formula, functional, remark, static dielectric constant
amorphous Al64Si22Cu14 oxide, ML-r2SCAN, a learned potential made the glass, 7.8
zinc gallium oxide glass (Zn0.55Ga0.45O1.225), ML-r2SCAN, a learned potential made the glass, 12.0
zirconium titanium hafnium phosphorus oxide glass (Zr0.35Ti0.29Hf0.2P0.16O2.08), ML-r2SCAN, a learned potential made the glass, 18.3
Zr22.3Sc21.4O15.8N40.6 glass, ML-r2SCAN, a learned potential made the glass, 27.8
"Sn-Te-Se-P glass (14 at.% Te, 12 at.% Se and 8 at.% P, balance Sn)", ML-r2SCAN, a learned potential made the glass, 34.7
aluminum tellurium lanthanum oxide glass (Al0.46Te0.42La0.12O1.71), ML-r2SCAN, a learned potential made the glass, 13.8
amorphous W40Hf33Sn27 oxynitride with 10% N, ML-r2SCAN, a learned potential made the glass, 14.9
tin indium silicon oxide glass (Sn0.49In0.34Si0.17O1.83), ML-r2SCAN, a learned potential made the glass, 13.3
amorphous Si68Al32 oxynitride with 10% N, ML-r2SCAN, a learned potential made the glass, 5.31
silicon titanium tantalum oxide glass (Si0.44Ti0.34Ta0.22O2.11), ML-r2SCAN, a learned potential made the glass, 10.3
glassy B22.6Te8.4Al7.3O61.7, ML-r2SCAN, a learned potential made the glass, 6.75
amorphous Nb46Al25Zr18Sc11 oxide, ML-r2SCAN, a learned potential made the glass, 18.9
amorphous Ga40Ag34Ge26 oxide, ML-r2SCAN, a learned potential made the glass, 11.9
aluminum zinc silicon phosphorus oxide glass (Al0.39Zn0.32Si0.24P0.05O1.51), ML-r2SCAN, a learned potential made the glass, 7.8
silicon aluminum zinc oxide glass (Si0.63Al0.27Zn0.1O1.765), ML-r2SCAN, a learned potential made the glass, 5.25
(Te0.62Si0.38)O2 glass, ML-r2SCAN, a learned potential made the glass, 12.8
amorphous B69Zr24Mo7 oxynitride with 25% N, ML-r2SCAN, a learned potential made the glass, 9.5
titanium tantalum zirconium oxide glass (Ti0.39Ta0.34Zr0.27O2.17), ML-r2SCAN, a learned potential made the glass, 23.6
amorphous Ba35La33Mg24Ga8 oxide, ML-r2SCAN, a learned potential made the glass, 18.3
aluminum lithium silicon oxide glass (Al0.44Li0.29Si0.27O1.345), ML-r2SCAN, a learned potential made the glass, 6.80
amorphous Ga51Zn49 oxide, ML-r2SCAN, a learned potential made the glass, 11.9
"Ge-Te-Si glass (32 at.% Te and 28 at.% Si, balance Ge)", ML-r2SCAN, a learned potential made the glass, 19.5
silicon strontium titanium oxide glass (Si0.68Sr0.17Ti0.15O1.83), ML-r2SCAN, a learned potential made the glass, 7.04
amorphous Al72In18Fe10 oxide, ML-r2SCAN, a learned potential made the glass, 10.4
amorphous Ge33Al24Hf23La20 oxide, ML-r2SCAN, a learned potential made the glass, 13.6
yttrium silicon oxide glass (Y0.58Si0.42O1.71), ML-r2SCAN, a learned potential made the glass, 12.2
amorphous Ti51Mg27La22 oxide, ML-r2SCAN, a learned potential made the glass, 22.4
amorphous Sn58Zn24Ga18 oxide, ML-r2SCAN, a learned potential made the glass, 14.2
gallium hafnium oxide glass (Ga0.71Hf0.29O1.645), ML-r2SCAN, a learned potential made the glass, 13.4
(Al0.7La0.3)2O3 glass, ML-r2SCAN, a learned potential made the glass, 13.6
Ge-W-Ga-O glass (cation ratio Ge:W:Ga = 81:16:3), ML-r2SCAN, a learned potential made the glass, 6.30
amorphous In69Zn14W10Ga7 oxide, ML-r2SCAN, a learned potential made the glass, 16.7